Estimates from a network trained on simulations for materials that may not exist (not simulated directly):

We ran ML-r²SCAN+rVV10 shifted to the HSE06 gap on triclinic Ba11Ta6Te26 [No. 1] and found that its theoretical maximum power conversion efficiency of a 0.5 μm thick solar cell from direct absorption is 23 %.